Formula & Method & Remark & Work of separation [J/m²] \\
\hline
Os(0001) on Al-ended Ta2AlC(0001) (211 MAX structure) & ML-r²SCAN+rVV10 & this method failed a lab check & 4.91 \\
Pb(111) on TiO2(001) (anatase structure) & ML-r²SCAN+rVV10 & this method failed a lab check & 0.51 \\
TiN (001)–LiTaO3 (10−10) interface & ML-r²SCAN+rVV10 & this method failed a lab check & 1.31 \\
Na (110)–YF3 (010) interface & ML-r²SCAN+rVV10 & this method failed a lab check & 0.29 \\
Ni (001)–MoB (112) interface & ML-r²SCAN+rVV10 & this method failed a lab check & 4.69 \\
RuAl (110)–YSi (111) interface & ML-r²SCAN+rVV10 & this method failed a lab check & 3.10 \\
Pt(111) on LaOBr(001) (matlockite structure) & ML-r²SCAN+rVV10 & this method failed a lab check & 0.49 \\
CuZn (110)–KCl (110) interface & ML-r²SCAN+rVV10 & this method failed a lab check & 0.35 \\
Tl (0001)–ReB2 (11−20) interface & ML-r²SCAN+rVV10 & this method failed a lab check & 1.99 \\
Pb(111) on TaC(001) (rock salt structure) & ML-r²SCAN+rVV10 & this method failed a lab check & 1.03 \\
Zn (0001)–Nb-ended Nb2AlC (0001) interface & ML-r²SCAN+rVV10 & this method failed a lab check & 3.51 \\
Co(0001) on VC(001) (rock salt structure) & ML-r²SCAN+rVV10 & this method failed a lab check & 3.18 \\